None of the values below was calculated or measured; each is a machine-learned estimate of what the named method would yield. Some random noise has been added.

ML-r2SCAN puts the segregation energy per dopant atom for Nb at an interstitial site at the junction of K and SiGe(110) (remark: an idealized interface) at -1.8 eV.
With ML-r2SCAN, the best-site segregation energy for an interstitial Fe atom at the Si(111) face beneath a layer of Nb3Ge (A15) (remark: an idealized interface) is -2.88 eV.
Using ML-r2SCAN, we find that the dopant segregation energy for Al on a host lattice site where Sc5Si3 (Mn5Si3 type) meets Ge(001) (remark: an idealized interface) is about -0.73 eV.
Note that the ML-r2SCAN interface segregation energy (lowest-energy interface site minus semiconductor bulk site) for an extra Zn atom between lattice sites at the interface that Si(001) forms with amorphous Al0.6Ti0.4O1.7 (remark: an idealized interface; a learned potential made the glass) is -0.79 eV.
ML-r2SCAN energy of segregation (dopant at the optimal interface site minus dopant in the semiconductor) for substitutional C at the interface between RhSi and SiGe(110) (remark: an idealized interface): about -0.6 eV.
Evaluating the interfacial dopant segregation energy for the F_i defect at the junction of amorphous Sc0.9Hf0.1O1.55 and Si(001) (remark: an idealized interface; a learned potential made the glass) with ML-r2SCAN gives about -1.6 eV.
We consider the BaGe6/Si(001) heterointerface hosting the Pt interstitial (remark: an idealized interface), for which the ML-r2SCAN solute segregation energy (energy with the dopant at its preferred interface site less that with it in the semiconductor) is about -3.0 eV.
For the BaGe/Si(111) interface with an extra Cu atom between lattice sites (remark: an idealized interface), ML-r2SCAN gives the dopant segregation energy as -1.20 eV.
For a system consisting of C substituting for Si where Rh2Si (Co2Si type) meets Si(110) (remark: an idealized interface), the ML-r2SCAN interfacial dopant segregation energy is about -0.6 eV.
In the case of interstitial Cr at the boundary between Si(001) and a film of CuAl (remark: an idealized interface), the dopant segregation energy (best interface site relative to the semiconductor interior, negative if the interface is preferred) from ML-r2SCAN is -1.43 eV.
In ML-r2SCAN, the segregation energy (energy change on moving the dopant from inside the semiconductor to its most stable interface site) associated with the N_Si substitutional defect at the Si(001) face beneath a layer of amorphous ErLaO3 (remark: an idealized interface; a learned potential made the glass) is about -1.8 eV.
The ML-r2SCAN value of the segregation energy (best interface site versus semiconductor bulk, negative values favour pile-up) for Ni at an interstitial site at the junction of Rh2Si and Si(111) (remark: an idealized interface) is -2.01 eV.
